ML-r2SCAN gives Ge17Te20Se63 glass (remark: a learned potential made the glass) a static relative permittivity ε_r of 11.9.